However they are worded, all statements below give machine-learned estimates of the named method's results, not calculations or measurements. Some random noise has been added.

System: the Be-on-Si substitution at the Si(111) face beneath a layer of Ga (α-gallium) (remark: an idealized interface); functional: ML-r2SCAN; interface segregation energy (lowest-energy interface site minus semiconductor bulk site): -0.5 eV.
[ML-HSE06] The binding energy (energy released when two neutral defects form a neutral pair) for the Zn_Si substitutional defect and a substitutional Bi atom on neighbouring sites in silicon is 1.7 eV.
For an interface holding O at a coverage of 1/2 ML between Ni(111) and ZnAl2O4(001) (spinel structure) (remark: this method failed a lab check: a work of adhesion's change between two substrates), we find the ML-r2SCAN+rVV10 separation energy per unit area (after relaxation, impurity kept on the side that minimizes the energy) to be 1.03 J/m2.
The solute segregation energy (energy with the dopant at its preferred interface site less that with it in the semiconductor) that ML-r2SCAN assigns to substitutional N on the Si site placed at the ScPd2Ga (relaxed from COD 1523491)-on-Si(001) interface (remark: an idealized interface) is -2.2 eV.
In the ML-HSE06 description of N at an interstitial site adjacent to substitutional Te on the O site in ZrSiO4 (I41/amd), the pair binding energy (energy of the isolated neutral defects minus that of the neutral pair) is 1.6 eV.
The relaxed adhesion energy (work per area to split the interface, minimized over which surface keeps the impurity) obtained with ML-r2SCAN+rVV10 for the Rh(111)/calcite-type CaCO3(10-14) junction incorporating 0.46 ML of S (remark: this method failed a lab check: a work of adhesion's change between two substrates) is about 0.46 J/m².
With exchange and correlation described by ML-r2SCAN+rVV10, the interfacial work of separation for Rh(111) on β-gallia-type Ga2O3(100) with Si at an areal density of 10.4 nm^-2 trapped beneath the film (remark: this method failed a lab check: a work of adhesion's change between two substrates) is 0.30 J/m2.
In ML-HSE06, the neutral-pair binding energy associated with Be occupying one Ti site directly beside Zr on the Ti sublattice in SrTiO3 is 0.4 eV.
If you need the pair dissociation energy (energy needed to split the neutral pair into isolated neutral defects) for the F_i defect taken up by a vacancy on the Zr sublattice in Hf0.5Zr0.5O2 in hafnia's polar orthorhombic form, with Hf and Zr in alternate (001) planes, ML-HSE06 gives 1.9 eV.
For a system consisting of baddeleyite-type HfO2(001) coated with Ta(110), with an amount of B equivalent to 0.77 ML at the boundary (remark: not checked against measurements), the ML-r2SCAN relaxed adhesion energy (work per area to split the interface, minimized over which surface keeps the impurity) is 1.1 J/m².
The ML-r2SCAN prediction for the relaxed work of separation of Mo(110) on pseudobrookite-type Ta3N5(110) with Zr at a coverage of 0.19 ML between them (remark: not checked against measurements) is about 2.1 J/m2.
ML-r2SCAN | the Pd(111)/Mo2C(111) (ζ-Fe2N structure) junction incorporating 8.2e14 Si atoms per square centimetre (remark: not checked against measurements) | work of separation after relaxation | about 2.2 J/m²
With the ML-HSE06 functional, the neutral-pair binding energy for SiGe, ordered as zinc blende (the real alloy is random) containing La occupying one Si site and one H atom in an interstitial position as nearest neighbours works out to 2.0 eV.
We report the ML-r2SCAN segregation energy (final minus initial energy as the dopant leaves the semiconductor interior for the best interface site) for substitutional Ge at the junction of LaCu2 (relaxed from COD 1524225) and Si(111) (remark: an idealized interface) as 0.10 eV.
